Provenance: each value below was estimated by a machine-learned model emulating the named method, and none was calculated or measured. Some random noise has been added.

As for a single Cl interstitial paired with the Te_O substitutional defect at nearest-neighbour distance in litharge-type SnO, the binding energy (separated minus paired, all defects neutral) with ML-predicted HSE06 comes out at -0.2 eV.
For reference, the ML-predicted r2SCAN+rVV10 relaxed work of separation (cost per unit area of detaching the film, with the impurity on the more favourable face) for RuAl(110) in contact with bixbyite-type In2O3(110) across an interface containing 2.8 atoms/nm² of Cl (remark: this method failed a lab check: a work of adhesion's change between two substrates) is 1.1 J/m².
At the ML-predicted HSE06 level, the neutral complex binding energy for a complex of F on the Ge sublattice and B on the Ge sublattice at nearest-neighbour separation in SiGe, ordered as zinc blende (the real alloy is random) is about 0.9 eV.
[ML-predicted HSE06] The binding energy (neutral pair relative to its separate neutral parts, positive if bound) for a defect pair in silicon with one N atom in an interstitial position next to Re on a host lattice site is 1.84 eV.
Going by ML-predicted HSE06, the pairwise binding energy for substitutional Li on the Ge site next to one Nb atom in place of a host Ge atom in GeO2 (P3121) (remark: all defects neutral) should be 4.8 eV.
The ML-predicted HSE06 number for the defect binding energy (pair and separate parts all uncharged, positive means bound) of the P-on-Ge substitution as a nearest neighbour of a single Fe atom replacing Si in SiGe is 1.89 eV.
Applied to one Au atom in an interstitial position at the interface of Sr on Si(110) (remark: an idealized interface), ML-predicted r2SCAN gives the dopant segregation energy (positive if the dopant prefers the semiconductor interior to every interface site) as about -3.04 eV.
For Mg substituting for Si sitting between the ErAs (rock salt) film and the Si(001) surface (remark: an idealized interface), we find the ML-predicted r2SCAN segregation energy (final minus initial energy as the dopant leaves the semiconductor interior for the best interface site) to be -3.5 eV.
In the ML-predicted HSE06 description of one F atom in place of a host As atom and an empty As lattice site on neighbouring sites in zinc-blende BAs, the binding energy (separated minus paired, all defects neutral) is about 1.0 eV.
Going by ML-predicted r2SCAN, the interfacial segregation energy (energy at the preferred interface site, taking the semiconductor interior as zero) for one N atom in place of a host Si atom placed at the RuO2-on-Si(001) interface (remark: an idealized interface) should be -2.6 eV.
ML-predicted r2SCAN puts the dopant segregation energy (best interface site relative to the semiconductor interior, negative if the interface is preferred) for the ScNi2Ga/Si(111) heterointerface hosting an extra Sc atom between lattice sites (remark: an idealized interface) at about -2.5 eV.
Result for a single vanadium interstitial at the boundary between SiGe(001) and a film of ZrSi2 (C49) (remark: an idealized interface), ML-predicted r2SCAN level, best-site segregation energy (interface minus semiconductor interior): about -2.3 eV.
The ML-predicted HSE06 result for the pair binding energy (neutral charge states, negative if unbound) of an extra Pt atom between lattice sites next to Mg occupying one Si site in SiGe is 1.8 eV.
The short answer is that the ML-predicted HSE06 full dissociation energy (cost of separating the cluster into a vacancy and individual dopants, all neutral) for a vacancy with one In and one As on neighbouring lattice sites in silicon is 3.5 eV.
Estimated bulk-to-interface transfer energy (dopant energy at the best interface site minus that in the semiconductor) for an interface between Sb (arsenic type) and SiGe(001) containing H at an interstitial site (remark: an idealized interface) (ML-predicted r2SCAN): -0.56 eV.
Within the ML-predicted HSE06 approximation, the total binding energy (energy released on assembling the neutral cluster from isolated neutral defects) for the vacancy-dopant cluster Sb3V in Ge (Fd-3m) takes the value 4.3 eV.
In this work, the relaxed separation work for a film of Sn(100) on WSi2(001) (molybdenum disilicide structure) with Cl at a coverage of 1.08 ML at the interface (remark: this method has passed no lab check, and failed one on pairs that react) at the ML-predicted r2SCAN+rVV10 level is about 0.9 J/m².
The value we adopt for the ML-predicted HSE06 binding energy (cost of moving the two defects far apart, all species neutral) of Nb at a site normally held by Ce in the first coordination shell of one Bi atom in place of a host Ce atom in CeO2 (Fm-3m) is 0.8 eV.
